In place of calculations or measurements, all entries below give a machine-learned model's estimate of what the named method would yield. Some random noise has been added.

If ML-r²SCAN is used for interstitial F located at the Ge(110)/HfAl3 (D023) boundary (remark: an idealized interface), the resulting energy of segregation (dopant at the optimal interface site minus dopant in the semiconductor) is -1.3 eV.
With ML-r²SCAN, the interfacial segregation energy for an extra O atom between lattice sites at the interface of Sc on SiGe(001) (remark: an idealized interface) is -3.0 eV.
The segregation energy per atom (most stable interface position minus a position inside the semiconductor) for interstitial vanadium at the interface of Si(111) with an overlayer of ZrAs (remark: an idealized interface), according to ML-r²SCAN, is -0.75 eV.
Result for an interstitial O atom at the Si(110) face beneath a layer of CuAl (remark: an idealized interface), ML-r²SCAN level, dopant segregation energy: -1.34 eV.
Going by ML-r²SCAN, the segregation energy per atom (most stable interface position minus a position inside the semiconductor) for one Ni atom in an interstitial position at an interface site in the a-Sc0.9Al0.1O1.5/Si(001) stack (remark: an idealized interface; a learned potential made the glass) should be -0.2 eV.
Q: What is the ML-r²SCAN segregation energy (negative when the best interface site is more stable than a site inside the semiconductor) for a substitutional Mg atom at the interface of a-Al2Hf2O7 on Si(001) (remark: an idealized interface; a learned potential made the glass)? A: about -1.2 eV.
Modelling interstitial Pt at the buried interface of Ca-covered Si(001) (remark: an idealized interface) with ML-r²SCAN, one finds that the bulk-to-interface transfer energy (dopant energy at the best interface site minus that in the semiconductor) is -3.57 eV.
Using ML-r²SCAN, we find that the segregation energy per atom (most stable interface position minus a position inside the semiconductor) for a substitutional Sn atom at the interface that Si(001) forms with a-Hf2La2O7 (remark: an idealized interface; a learned potential made the glass) is about 0.0 eV.
ML-r²SCAN puts the segregation energy per atom (most stable interface position minus a position inside the semiconductor) for interstitial O at the interface of Mg on Si(001) (remark: an idealized interface) at -1.87 eV.
Method: ML-r²SCAN; property: interfacial dopant segregation energy; structure: In at a site normally held by Si placed at the Ti2In5-on-SiGe(001) interface (remark: an idealized interface); value: -1.1 eV.
The ML-r²SCAN prediction for the interface segregation energy (referenced to the dopant inside the semiconductor, negative if the best interface site attracts it) of the Fe interstitial at the boundary between Si(001) and a film of Mo3Ge (A15) (remark: an idealized interface) is -2.54 eV.
For the S-on-Si substitution at the Si(111) face beneath a layer of ErS (remark: an idealized interface), the dopant segregation energy expected from ML-r²SCAN is -2.76 eV.
Note that the ML-r²SCAN interfacial segregation energy (energy at the preferred interface site, taking the semiconductor interior as zero) for P on the Si sublattice in the interfacial region of Zr5Ge3/Si(001) (remark: an idealized interface) is -1.3 eV.
If you need the segregation energy (energy change on moving the dopant from inside the semiconductor to its most stable interface site) for the Co_i defect at the boundary between Ge(001) and a film of CaSi (CrB type) (remark: an idealized interface), ML-r²SCAN gives -1.26 eV.
The ML-r²SCAN functional places the interfacial segregation energy (energy at the preferred interface site, taking the semiconductor interior as zero) for Mg on the Si sublattice at an interface site in the Li/Si(111) stack (remark: an idealized interface) at -1.5 eV.
Checked the ML-r²SCAN dopant segregation energy (positive if the dopant prefers the semiconductor interior to every interface site) for the Y3Ge5/Si(111) interface with Sc at an interstitial site (remark: an idealized interface) and got -0.2 eV.
